Estimated by a model fitted to DFT

Task: estimate the ML-predicted HSE06 hybrid DFT result for the iron–germanium complex (Fe_{i}–Ge_{Al}) in α-Al2O3.
Answer: binding energy (positive if they attract) (Ge_Al(+1) + Fe_i(0) → Ge_Al–Fe_i(+1)) 0.42 eV

Task: estimate the estimated HSE06 hybrid DFT result for the nickel–zirconium complex (Ni_{i}–Zr_{B}) in hexagonal BN.
Answer: binding energy (positive if they attract) (Fermi level at the valence band's top) -0.84 eV

Task: estimate the ML-predicted HSE06 hybrid DFT result for the cobalt–palladium complex (Co_{i}–Pd_{Si}) in Si.
Answer: binding energy (positive if they attract) (between neutral defects) 1.2 eV

Q: What does ML-estimated HSE06 hybrid DFT give for Sc on C's site next to interstitial Cl in 4H-SiC (P63mc) (remark: shallow levels aren't counted)?
A: The transition level above valence band (+3/+2) is 0.11 eV.

Task: estimate the ML-HSE06 hybrid DFT result for La on Mo's site next to Se on S's site in 2H-MoS2 (P63/mmc).
Answer: binding energy (positive if they attract) (between neutral defects) 0.03 eV

Q: What does surrogate HSE06 hybrid DFT give for the oxygen–gallium complex (O_{i}–Ga_{Zr}) in baddeleyite (ZrO2)?
A: The binding energy (positive if they attract) (Ga_Zr(0) + O_i(+2) → Ga_Zr–O_i(+2)) is 1.11 eV.

Q: What does ML-estimated HSE06 hybrid DFT give for boron diffusing interstitially in bixbyite Sc2O3 (charge state -1)?
A: The migration barrier is 1.98 eV.

Task: estimate the ML-estimated HSE06 hybrid DFT result for the potassium–strontium complex (K_{i}–Sr_{La}) in hexagonal La2O3.
Answer: binding energy (positive if they attract) (Fermi level at the conduction band's bottom) 0.14 eV

Task: estimate the ML-HSE06 hybrid DFT result for the beryllium–vacancy complex (Be_{i}–V_{Te}) in CdTe (remark: shallow levels aren't counted).
Answer: transition level above valence band (+1/0) 1.43 eV

Q: What does ML-predicted HSE06 hybrid DFT give for the chromium–vacancy complex (Cr_{i}–V_{Ge}) in α-quartz GeO2 (P3121, #152)?
A: The binding energy (positive if they attract) (v_Ge(-2) + Cr_i(+1) → v_Ge–Cr_i(-1)) is 5.25 eV.

Task: estimate the surrogate HSE06 hybrid DFT result for Li on Zn's site next to Na on Zn's site in zinc-blende ZnSe (F-43m) (remark: shallow levels aren't counted).
Answer: transition level above valence band (-1/-2) 0.34 eV

Task: estimate the ML-HSE06 hybrid DFT result for the antimony–bismuth complex (SbSi–BiSi) in zinc blende SiGe (ordered alloy).
Answer: binding energy (positive if they attract) (between neutral defects) 0.34 eV